Approximate values from a learned model (not simulated directly).

Cr3IrCo2Ga3 in P-62m was studied in ML-r2SCAN, where its R at λ = 450 nm equals 51.1 %.